Machine-learning estimates, not calculations

crystal; method; remark; result
MoP(10-10) on top of Mn2Au(110); ML-r2SCAN+rVV10; -; separation work 2.79 J/m2
LiTl(110) on top of Ba2ZnAs2(010); ML-r2SCAN+rVV10; this method failed a lab check: work of separation; separation work 0.65 J/m2
Au(110) on top of PrPt2(110); ML-r2SCAN+rVV10; -; separation work 2.87 J/m2
HfB2(0001) on top of Zn2SnO4(101) [spinel (111)]; ML-r2SCAN+rVV10; this method failed a lab check: work of separation; separation work 3.22 J/m2
ZrPtGe(101) on top of Ag3AsS3(11-20); ML-r2SCAN+rVV10; this method failed a lab check: work of separation; separation work 1.74 J/m2
Y(0001) on Co-ended CoSi(111) (FeSi structure); ML-r2SCAN+rVV10; this method has passed no lab check, and failed one on pairs that react; ideal work of separation (W_sep) 3.6 J/m2
P63/m Nb3Se4(10-10) on Pcca BiGaO3(001); ML-r2SCAN+rVV10; this method failed a lab check: work of separation; separation work 0.96 J/m2
ZrW2(110) on top of ZnO(11-20); ML-r2SCAN+rVV10; this method failed a lab check: work of separation; separation work 3.16 J/m2